# Neural-network predictions (not calculations)

## HgMg2Te3 (Cmc2_1, no. 36), Te self-interstitial, in the growth that favours it most
ML-r2SCAN+rVV10 with HSE06 band edges results
remark: further charges may be stable
formation energy with Fermi level at valence band top (charge +1): 1.2 eV

## BaCaAg2As2 (P-3m1, no. 164)
ML-r2SCAN results
elastic constant (C13): 27 GPa